Estimated by a model fitted to DFT

## orthorhombic niobium monoboride (001) deposited on body-centered tetragonal indium(110)
estimated r2SCAN+rVV10 results
ideal work of separation: 2.3 J/m²

## half-Heusler LiAlSi(110) deposited on rhombohedral sodium yttrium sulfide (10-14)
estimated r2SCAN+rVV10 results
ideal work of separation: 0.73 J/m²

## Fm-3m YPo(100) on Fm-3m SrSe(100)
estimated r2SCAN+rVV10 results
remark: this method failed a lab check: work of separation
ideal work of separation: 0.56 J/m²

## aluminum(001)/germanium dioxide (101) (rutile structure)
estimated r2SCAN+rVV10 results
remark: this method failed a lab check: a work of adhesion's change between two substrates
ideal work of separation: 2.71 J/m²

## cubic PdCu<sub>3</sub>(111) deposited on bcc tantalum(111)
estimated r2SCAN+rVV10 results
ideal work of separation: 4.15 J/m²

## rhombohedral barium titanate (11-20) deposited on tetragonal copper gallium diselenide (110)
estimated r2SCAN+rVV10 results
ideal work of separation: 1.09 J/m²

## tetragonal niobium phosphide (001) deposited on hexagonal BaAg<sub>5</sub>(10-10)
estimated r2SCAN+rVV10 results
ideal work of separation: 2.6 J/m²

## P63/mmc Ti2InN(0001) on Pna21 CdP2(100)
estimated r2SCAN+rVV10 results
remark: this method failed a lab check: work of separation
ideal work of separation: 2.46 J/m²

## hexagonal iron monostannide (10-10) deposited on tetragonal VNi<sub>3</sub>(001)
estimated r2SCAN+rVV10 results
ideal work of separation: 3.4 J/m²

## calcium(111)/Sc-terminated scandium diboride (11−21) (aluminium diboride type)
estimated r2SCAN+rVV10 results
remark: this method has passed no lab check, and failed one on pairs that react
ideal work of separation: 1.36 J/m²

## hexagonal lanthanum(0001) deposited on cubic strontium chloride (111)
estimated r2SCAN+rVV10 results
remark: this method failed a lab check: work of separation
ideal work of separation: 0.39 J/m²

## P6/mmm VB2(10-11) on P63/mmc Sr(10-10)
estimated r2SCAN+rVV10 results
ideal work of separation: 1.97 J/m²